Estimated by a model fitted to DFT

formula & method & remark & work of separation [J/m²] \\
\hline
YAg (111) on TiB (001) & ML-estimated r2SCAN+rVV10 & - & 2.9 \\
SrMg (111) on SrGeTeO$_{6}$ (0001) & ML-estimated r2SCAN+rVV10 & this method failed a lab check: work of separation & 1.52 \\
Cu$_{2}$ZnSnS$_{4}$ (001) on MgIn$_{2}$S$_{4}$ (100) & ML-estimated r2SCAN+rVV10 & - & 0.83 \\
LaS (100) on ZrSi$_{2}$ (001) & ML-estimated r2SCAN+rVV10 & - & 1.43 \\
bcc W (110) on AlB2-type YSi$_{2}$ (11$\bar{2}$0) & ML-estimated r2SCAN+rVV10 & - & 3.46 \\
ZrIr$_{3}$ (110) on Sr$_{3}$Ti$_{2}$O$_{7}$ (001) & ML-estimated r2SCAN+rVV10 & this method failed a lab check: work of separation & 1.96 \\
Ir$_{2}$Si (100) on LaCuO$_{2}$ (01$\bar{1}$2) & ML-estimated r2SCAN+rVV10 & this method failed a lab check: work of separation & 1.79 \\
Li$_{3}$As (0001) on MgBr$_{2}$ (0001) & ML-estimated r2SCAN+rVV10 & - & 0.26 \\
Pm-3m NbRh3(111) on Pm-3m SmRh(111) & ML-estimated r2SCAN+rVV10 & - & 3.69 \\
P-3m1 CaI2(0001) on R-3m Ba2NF(0001) & ML-estimated r2SCAN+rVV10 & - & 0.27 \\
SiS$_{2}$ (010) on AlInP$_{2}$ (112) [zincblende (110)] & ML-estimated r2SCAN+rVV10 & - & 0.24 \\
Ag (111)–ζ-Fe2N-type V$_{2}$C (111) interface & ML-estimated r2SCAN+rVV10 & this method has passed no lab check, and failed one on pairs that react & 2.39 \\